monoclinic C$_{14}$H$_{12}$O$_{10}$Pb$_2$Se$_2$ (P2$_1$/c) | ML-r²SCAN+rVV10 | atomisation energy per atom 4.92 eV atom⁻¹
rhombohedral Y$_2$ZnNiS$_5$ (R3m) | ML-r²SCAN+rVV10 | atomisation energy per atom 4.97 eV atom⁻¹
rhombohedral Ti$_6$Si$_5$In (R3) | ML-r2SCAN meta-GGA | atomisation energy per atom 5.11 eV atom⁻¹
orthorhombic Mg$_2$Ga$_7$Ag$_7$SnPd$_{45}$ (Imma) | ML-r2SCAN meta-GGA | atomisation energy per atom 4.05 eV atom⁻¹
monoclinic InScWN$_2$ (C2/m) | ML-r2SCAN meta-GGA | atomisation energy per atom 5.79 eV atom⁻¹
cubic AlZr$_3$N$_4$ (Pm$\bar{3}$m) | ML-r²SCAN+rVV10 | atomisation energy per atom 6.79 eV atom⁻¹
trigonal Mg$_3$N$_2$ (P$\bar{3}$m1) | ML-r2SCAN meta-GGA | atomisation energy per atom 3.73 eV atom⁻¹
Ti5B2Te2 (Cmce) | ML-r2SCAN meta-GGA | atomisation energy per atom 5.20 eV atom⁻¹